1. Na3Ag2Br5 (I4/mmm): ML-r²SCAN+rVV10 average electron effective mass 0.31 mₑ
2. C20H40CuN6O6 (P-1): ML-r²SCAN+rVV10 average electron effective mass 34 mₑ